# Neural-network predictions for known or invented materials (not simulated directly)

We ran ML-r2SCAN meta-GGA on Ba<sub>6</sub>Ga<sub>18</sub>Co<sub>2</sub>Ir (Cmc2<sub>1</sub>) and found that its ρ<sub>0λ</sub> along the best axis is 31.5 ×10⁻¹⁶ Ω m².